Surrogate-model predictions

zinc-blende SiGe, Ag_Ge-Fe_i pair, an ordered alloy by estimated HSE06 => neutral complex dissociation energy 0.99 eV
m-HfO2, Ca substituting for Hf with substitutional Si on the O site as its nearest neighbour by ML-HSE06 => association energy for Ca_Hf(-2) + Si_O(+6) → Ca_Hf–Si_O(+4) 3.45 eV